Zr2Cu on AlN(0001)
functional: ML-r2SCAN with HSE06 band edges
remark: this method failed a lab check
n-type barrier height: 2.87 eV

PtZn/SiGe(100) interface
functional: ML-r2SCAN with HSE06 band edges
remark: this method failed a lab check
n-type barrier height: 0.75 eV

NbCrN on H-terminated diamond(110)
functional: ML-r2SCAN with HSE06 band edges
remark: this method failed a lab check
n-type barrier height: 4.72 eV

AuSn/Si(110) interface, with segregated Mg
functional: ML-r2SCAN with HSE06 band edges
remark: this method failed a lab check
n-type barrier height: 0.62 eV